CuHf12Li23O36 [C2, No. 5], O self-interstitial, in the growth that favours it most | ML-r2SCAN with HSE06 band edges (remark: further charges may be stable) | formation energy ΔE_f with the Fermi level at the center of the bandgap: 0.68 eV
HfZr3O8 [I-42m], Dy on Hf's site, in the growth that favours it most | ML-r2SCAN with HSE06 band edges (remark: further charges may be stable) | formation energy ΔE_f with the Fermi level at the center of the bandgap: -0.19 eV
GaPSSe3 [P-1, No. 2], Ga-site Mg, in the growth that favours it most | ML-r2SCAN+rVV10 with HSE06 band edges (remark: further charges may be stable) | formation energy ΔE_f with the Fermi level at the center of the bandgap: 0.74 eV
Ga2MgS2Se2 [R-3m, No. 166], Se-site F, in the growth that favours it most | ML-r2SCAN+rVV10 with HSE06 band edges (remark: further charges may be stable) | formation energy ΔE_f with the Fermi level at the center of the bandgap: 1.56 eV
CdZnS2 [Pmn21], S vacancy, in the growth that favours it most | ML-r2SCAN with HSE06 band edges (remark: further charges may be stable) | formation energy ΔE_f with the Fermi level at the center of the bandgap: 1.37 eV
Ruddlesden-Popper Ca3O7Ti2, Ti-site Nb, in the growth that favours it most | ML-r2SCAN with HSE06 band edges (remark: further charges may be stable) | formation energy ΔE_f with the Fermi level at the center of the bandgap: -1.01 eV
tin sesquisulfide [Pnma, No. 62], S-site F, in the growth that favours it most | ML-r2SCAN+rVV10 with HSE06 band edges (remark: further charges may be stable) | formation energy ΔE_f with the Fermi level at the center of the bandgap: 0.64 eV
calcium stannate [Pnma, No. 62], O-site Sb, in the growth that favours it most | ML-r2SCAN with HSE06 band edges (remark: further charges may be stable) | formation energy ΔE_f with the Fermi level at the center of the bandgap: 4.47 eV
Ba4O10Sn3 [Fmm2, No. 42], interstitial H | an ML model of the study of a defect (r2SCAN, against HSE06's band edges) (remark: further charges may be stable) | defect formation enthalpy at mid-gap E_F under the growth conditions most favourable to the defect: -0.13 eV
MgCdTe2 [R3m], Te on Cd's site, in the growth that favours it most | ML-r2SCAN+rVV10 with HSE06 band edges (remark: further charges may be stable) | formation energy ΔE_f with the Fermi level at the center of the bandgap: 1.71 eV
Mo3PdS16W4 [Amm2, No. 38], W on the Mo site, in the growth that favours it most | ML-r2SCAN+rVV10 with HSE06 band edges (remark: further charges may be stable) | formation energy ΔE_f with the Fermi level at the center of the bandgap: -0.01 eV
boron oxide [C2/m, No. 12], O-site N, in the growth that favours it most | ML-r2SCAN with HSE06 band edges (remark: further charges may be stable) | formation energy ΔE_f with the Fermi level at the center of the bandgap: 1.94 eV